# Values estimated by a neural network for materials that may not exist (not simulated directly)

BeZnSnGeP4 (P1) by ML-HSEsol → estimated band gap 1.6 eV
cesium nickel iodide Cs2NiI4 (Pbam, No. 55) by ML-HSE06 → estimated band gap 2.6 eV
calcium cadmium zirconium oxide CaCdZr2O6 (Cmcm, No. 63) by ML-HSE06 → estimated band gap 4.6 eV
magnesium manganese scandium oxide MgMnSc2O6 (R3, No. 146) by ML-HSE06 → estimated band gap 4.1 eV